These calculated values have been blurred a little, so none is exact

With approximate DFT-HSE06, we obtain for N on C's site next to N on C's site in 3C-SiC (F-43m) an association energy for neutral pair from neutral constituents (> 0 is attractive) of -0.55 eV. Calculations on a pair made of a substitutional tellurium impurity and a substitutional platinum impurity in Si with approximate DFT-HSE06 yield an association energy for (Pt_Si-Te_Si)^{+} formed from Pt_Si^{0} + Te_Si^{+} (> 0 is attractive) of 1.6 eV. Calculations on a pair made of zirconium at the indium position and nitrogen at the oxygen position in bixbyite In2O3 with approximate DFT-HSE06 (remark: N_O–Zr_In(+3) has rearranged away from the named sites) yield an association energy for (N_O-Zr_In)^{3+} formed from N_O^{2+} + Zr_In^{+} (> 0 is attractive) of -0.91 eV. Calculations on a pair made of tantalum at the hafnium position and lanthanum at the zirconium position in ZrHfO4 (Pc, #7) (long-range-ordered alloy) with approximate DFT-HSE06 yield an association energy for neutral pair from neutral constituents (> 0 is attractive) of 4.57 eV.